amorphous Si65La31Ti4 oxynitride with 12% N was studied in ML-DFT-r2SCAN (remark: a learned potential made the glass), where its formation energy equals -2.95 eV/atom.

Within ML-DFT-r2SCAN, Si0.55Y0.25La0.11Ti0.09Ox glass (remark: a learned potential made the glass) is found to have a formation energy of -3.26 eV/atom.